Surrogate-model predictions for possibly hypothetical materials:

- amorphous P67Ba33 oxide: ML-r2SCAN+rVV10 (remark: a learned potential made the glass) energy of formation ΔE$_{f}$ -2.69 eV atom⁻¹
- interface of KNbO$_{3}$ with LaAl$_{0.25}$Sc$_{0.75}$O$_{3}$, coherently strained to (001)-oriented KTa$_{0.75}$Nb$_{0.25}$O$_{3}$: an ML model of a dielectric-dependent hybrid + SOC (remark: this method failed a lab check) valence band offset of the first layer with respect to the second layer 0.07 eV
- AlN$_{2}$Se$_{4}$SnZr$_{4}$ in #25: ML-DFT-r2SCAN estimated E$_{g}$ 0.00 eV
- CuBeTe2 in I-42d, (110) surface: ML-r2SCAN+rVV10 surface formation energy 0.55 J/m²
- Lu3Si5 on diamond(001): ML-DFT-r2SCAN interfacial energy per unit area (γ$_{int}$) 3.57 J/m²
- Ca$_{3}$TeO$_{6}$ (calcium orthotellurate) in #148: ML-DFT-r2SCAN low-frequency dielectric constant 9.0
- GdZn in Pm-3m: ML-DFT-PBEsol electron-phonon resistivity at 300 K 40.8 μΩ·cm
- CrNOV in #25: ML-DFT-r2SCAN elastic shear modulus 130 GPa